Surrogate-model predictions

crystal & space group & case & functional & result \\
\hline
β-Ga2O3 & - & interstitially diffusing Br, q = +3 & ML-estimated r2SCAN & hopping barrier for long-range diffusion 0.72 eV \\
ZnS & F-43m & Zr hopping via vacancies, zinc-blende, on Zn's site, paired with a vacancy of Zn, charge 0 & ML-estimated HSE06 & kinetic barrier to long-range diffusion 1.69 eV \\
3C-SiC & - & Cu_C–V_C complex with charge -1 & estimated r2SCAN & hopping barrier for long-range diffusion 4.41 eV \\
GaAs & F-43m & Br interstitial [+3], zinc-blende & estimated HSE06 & migration barrier 1.69 eV \\
TiN & - & Cr on N moving with a neighbouring V_N, rock-salt & ML-r2SCAN & activation energy for migration 3.68 eV \\
HfZrO4 & - & Cr_int [+2], ordered ferroelectric & surrogate r2SCAN & migration barrier 2.36 eV \\
BAs & - & La_B + V_B complex [-3], zinc-blende & ML-estimated HSE06 & migration barrier 4.11 eV \\
LiTaO3 & - & interstitial Na, q = +1, rhombohedral & estimated r2SCAN & migration barrier 1.32 eV \\
Al & Fm-3m & Ni_Al–V_Al pair, fcc & ML-predicted r2SCAN & energy barrier for diffusion (excluding formation) 1 eV \\
bixbyite Sc2O3 & - & Fe(i)^0 & estimated HSE06 & kinetic barrier to long-range diffusion 1.02 eV \\
YOF & R-3m & As migration by the interstitial mechanism, rhombohedral, charge -1 & estimated r2SCAN & migration enthalpy 1.19 eV \\
rock-salt MgO & - & B on the Mg site paired with a Mg vacancy [-1] & surrogate r2SCAN & energy barrier for diffusion (excluding formation) 2.15 eV \\